Surrogate-model predictions for known or invented materials

With ML-r2SCAN+rVV10, we obtain for V₂CdO₆ in No. 68 a shear modulus of 34.1 GPa.

With an ML model of a dielectric-dependent hybrid with spin–orbit coupling, we obtain for the β-Al₁.₂₅Ga₀.₇₅O₃/β-Al₁.₅In₀.₂₅Ga₀.₂₅O₃ heterojunction on a (001) β-Ga₂O₃ substrate (remark: this method failed a lab check) an electron barrier from the first layer into the second of -0.22 eV.

Calculations on Ho₅As₃(10-11) in No. 193 with ML-r2SCAN+rVV10 yield a work function of 3.12 eV.

With ML-r2SCAN+rVV10, we obtain for P-62m Pd₂Si(11-21) with a Pnma Sb₂S₃(100) overlayer (remark: this method failed a lab check) a work of separation of 0.93 J/m².

With ML-r2SCAN meta-GGA, we obtain for InTi₃Ta₃Se₉ in No. 160 a plasma frequency of 1.28 eV.

With ML-r2SCAN meta-GGA, we obtain for Cs2RuF6 in Fm-3m a mean electron effective mass of 32 electron masses.

With ML-r2SCAN meta-GGA, we obtain for amorphous SiO₂/HfO₂ with a mixed-oxide dipole layer (75% La, 25% Al) (remark: a learned potential made the glass; this method failed a lab check; the HfO2 is largely crystalline) a threshold shift of -0.507 V.

Calculations on the Sr₀.₅Pb₀.₅HfO₃/SrZr₀.₅Hf₀.₅O₃ heterojunction on a (001) LaScO₃ substrate with an ML model of a dielectric-dependent hybrid with spin–orbit coupling (remark: this method failed a lab check) yield an electron barrier from the first layer into the second of 0.70 eV.

With ML-r2SCAN+rVV10 with HSE06 band edges, we obtain for Fm-3m TiC(100) on Cmc21 Mg2PN3(100) (remark: this method failed a lab check) an electron barrier of 3.50 eV.

With ML-HSE06 hybrid DFT, we obtain for AlCdSbS in No. 160 an estimated band gap of 0.93 eV.

Calculations on fluorine replacing selenium in IrBiSe in No. 198 with ML-r2SCAN with HSE06 band edges (remark: further charges may be stable) yield a transition level above valence band (+1/0) of 1.06 eV.

Calculations on the Zn₀.₄₃₇₅Cd₀.₅₆₂₅Se/Hg₀.₁₈₇₅Cd₀.₁₂₅Mg₀.₆₈₇₅Se heterojunction on a (110) GaSb substrate with ML-HSE06 with spin–orbit coupling (remark: this method failed a lab check) yield an electron barrier from the first layer into the second of 0.31 eV.